Machine-learning estimates, not calculations

We ran ML-r2SCAN+rVV10 on Fm-3m PbS(100) on P63/mmc SrAgP(10-10) and found that its work of separation is 0.88 J/m².
When trigonal Zr₅Te₆(112̄0) on top of CsCl-type HoHg(110) is calculated with ML-r2SCAN+rVV10, the work of separation is 1.73 J/m².
When Pb(111) on LaPO4(010) (monazite structure) is calculated with ML-r2SCAN+rVV10 (remark: this method failed a lab check: a work of adhesion's change between two substrates), the work of separation is 0.34 J/m².
When fcc platinum(100) on top of orthorhombic Pd₃Te₂(021) is calculated with ML-r2SCAN+rVV10, the work of separation is 2.95 J/m².